Output of a DFT surrogate for known or invented materials (not simulated directly).

Zn0.0625Cd0.9375Se/In0.6875Al0.1875Ga0.125As0.75Sb0.25 on InP(001) was studied in ML-HSE06 + spin-orbit coupling (remark: this method failed a lab check), where its electron barrier from the first layer into the second equals 0.2 eV. Within ML-HSE06 + spin-orbit coupling, the Ge–InP heterointerface (substrate: GaAs(001)) (remark: this method failed a lab check) is found to have an electron barrier from the first layer into the second of -0.1 eV. the GaAsP (P content 56.25%)–AlAs heterointerface (substrate: GaAs0.125P0.875(001)) was studied in ML-HSE06 + spin-orbit coupling (remark: this method failed a lab check), where its electron barrier from the first layer into the second equals -0.5 eV. Within ML-HSE06 + spin-orbit coupling, the AlGaAs (Al content 12.5%)–AlGaAs (Al content 68.75%) heterointerface (substrate: GaAs(001)) (remark: this method failed a lab check) is found to have an electron barrier from the first layer into the second of 0.2 eV. the InGaAs (In content 75%)–In0.625Al0.375N0.6875Sb0.3125 heterointerface (substrate: GaSb(001)) was studied in ML-HSE06 + spin-orbit coupling (remark: this method failed a lab check), where its electron barrier from the first layer into the second equals 0.5 eV. the HgZnSe (Hg content 25%)–AlGaAs (Al content 93.75%) heterointerface (substrate: InP(001)) was studied in ML-HSE06 + spin-orbit coupling (remark: this method failed a lab check), where its electron barrier from the first layer into the second equals 0.6 eV. Within ML-HSE06 + spin-orbit coupling, the In0.0625Al0.4375Ga0.5As–InAlAs (In content 37.5%) heterointerface (substrate: GaAs(001)) (remark: this method failed a lab check) is found to have an electron barrier from the first layer into the second of -0.1 eV. AlAs0.0625P0.1875Sb0.75/In0.875Al0.125As0.875Sb0.125 on InAs(110) was studied in ML-HSE06 + spin-orbit coupling (remark: this method failed a lab check), where its electron barrier from the first layer into the second equals -1.1 eV. Within ML-HSE06 + spin-orbit coupling, the InGaSb (In content 43.75%)–In0.3125Al0.6875As0.875P0.125 heterointerface (substrate: GaSb(001)) (remark: this method failed a lab check) is found to have an electron barrier from the first layer into the second of 0.1 eV. Within ML-HSE06 + spin-orbit coupling, In0.3125Ga0.6875As/In0.4375Ga0.5625As on AlAs0.625P0.375(001) (remark: this method failed a lab check) is found to have an electron barrier from the first layer into the second of -0.1 eV. the InGaAs (In content 50%)–In0.125Al0.0625Ga0.8125As heterointerface (substrate: Ge(110)) was studied in ML-HSE06 + spin-orbit coupling (remark: this method failed a lab check), where its electron barrier from the first layer into the second equals 0.2 eV. Within ML-HSE06 + spin-orbit coupling, the GaN–InGaN (In content 18.75%) heterointerface (substrate: Al0.625Ga0.375N(10−10)) (remark: this method failed a lab check) is found to have an electron barrier from the first layer into the second of -0.5 eV. Within ML-HSE06 + spin-orbit coupling, the InGaAs (In content 6.25%)–CdSe heterointerface (substrate: InP(110)) (remark: this method failed a lab check) is found to have an electron barrier from the first layer into the second of 0.0 eV. the Al0.25Ga0.75As0.0625Sb0.9375–InAs heterointerface (substrate: GaAs(001)) was studied in ML-HSE06 + spin-orbit coupling (remark: this method failed a lab check), where its electron barrier from the first layer into the second equals -0.7 eV. the InGaAs (In content 81.25%)–In0.75Al0.25As0.0625P0.9375 heterointerface (substrate: GaAs(001)) was studied in ML-HSE06 + spin-orbit coupling (remark: this method failed a lab check), where its electron barrier from the first layer into the second equals 0.7 eV. Within ML-HSE06 + spin-orbit coupling, the InAsP (P content 18.75%)–In0.75Al0.25As0.75Sb0.25 heterointerface (substrate: GaSb(001)) (remark: this method failed a lab check) is found to have an electron barrier from the first layer into the second of 0.3 eV. the Al0.9375Ga0.0625As0.625P0.375–AlAsP (P content 25%) heterointerface (substrate: Ge(110)) was studied in ML-HSE06 + spin-orbit coupling (remark: this method failed a lab check), where its electron barrier from the first layer into the second equals 0.0 eV. the InGaAs (In content 50%)–MgSe heterointerface (substrate: InP(001)) was studied in ML-HSE06 + spin-orbit coupling (remark: this method failed a lab check), where its electron barrier from the first layer into the second equals 1.0 eV. Within ML-HSE06 + spin-orbit coupling, the InGaN (In content 6.25%)–CdZnO (Cd content 6.25%) heterointerface (substrate: GaN(10−10)) (remark: this method failed a lab check) is found to have an electron barrier from the first layer into the second of -0.3 eV. the In0.125Al0.5Ga0.375N–InGaN (In content 12.5%) heterointerface (substrate: Al0.5625Ga0.4375N(10−10)) was studied in ML-HSE06 + spin-orbit coupling (remark: this method failed a lab check), where its electron barrier from the first layer into the second equals -0.5 eV. Within ML-HSE06 + spin-orbit coupling, the In0.5Al0.125Ga0.375As–InAlP (In content 93.75%) heterointerface (substrate: GaAs(001)) (remark: this method failed a lab check) is found to have an electron barrier from the first layer into the second of 0.2 eV. the AlGaAs (Al content 25%)–In0.1875Al0.5Ga0.3125As0.4375P0.5625 heterointerface (substrate: GaAs(001)) was studied in ML-HSE06 + spin-orbit coupling (remark: this method failed a lab check), where its electron barrier from the first layer into the second equals 0.0 eV. Within ML-HSE06 + spin-orbit coupling, the In0.125Ga0.875As0.25Sb0.75–In0.125Al0.5625Ga0.3125As0.125Sb0.875 heterointerface (substrate: GaSb(001)) (remark: this method failed a lab check) is found to have an electron barrier from the first layer into the second of 0.7 eV. Within ML-HSE06 + spin-orbit coupling, the InGaAs (In content 25%)–Al0.5Ga0.5As0.8125Sb0.1875 heterointerface (substrate: GaAs(110)) (remark: this method failed a lab check) is found to have an electron barrier from the first layer into the second of 0.4 eV. Within ML-HSE06 + spin-orbit coupling, the ZnSeTe (Te content 25%)–In0.1875Al0.5625Ga0.25As heterointerface (substrate: InP(001)) (remark: this method failed a lab check) is found to have an electron barrier from the first layer into the second of 0.1 eV. Within ML-HSE06 + spin-orbit coupling, the AlAsSb (Sb content 18.75%)–AlGaAs (Al content 75%) heterointerface (substrate: Al0.75Ga0.25As(001)) (remark: this method failed a lab check) is found to have an electron barrier from the first layer into the second of 0.2 eV. In0.25Ga0.75As/MgSe on GaAs(110) was studied in ML-HSE06 + spin-orbit coupling (remark: this method failed a lab check), where its electron barrier from the first layer into the second equals 0.6 eV. the ZnCdTe (Zn content 18.75%)–ZnCdTe (Zn content 6.25%) heterointerface (substrate: Hg0.4375Mg0.5625Te(110)) was studied in ML-HSE06 + spin-orbit coupling (remark: this method failed a lab check), where its electron barrier from the first layer into the second equals 0.0 eV. the InAs–In0.125Al0.875As0.6875Sb0.3125 heterointerface (substrate: InP(001)) was studied in ML-HSE06 + spin-orbit coupling (remark: this method failed a lab check), where its electron barrier from the first layer into the second equals 1.1 eV. the InGaAs (In content 43.75%)–Hg0.125Zn0.875S0.25Se0.75 heterointerface (substrate: ZnSe(001)) was studied in ML-HSE06 + spin-orbit coupling (remark: this method failed a lab check), where its electron barrier from the first layer into the second equals 0.2 eV. Within ML-HSE06 + spin-orbit coupling, the ZnCdS (Zn content 6.25%)–Hg0.375Zn0.625S0.5Te0.5 heterointerface (substrate: Cd0.125Mg0.875Se(001)) (remark: this method failed a lab check) is found to have an electron barrier from the first layer into the second of 0.0 eV. Within ML-HSE06 + spin-orbit coupling, the GaPSb (Sb content 81.25%)–Al0.1875Ga0.8125As0.3125P0.6875 heterointerface (substrate: Ge(110)) (remark: this method failed a lab check) is found to have an electron barrier from the first layer into the second of 0.3 eV.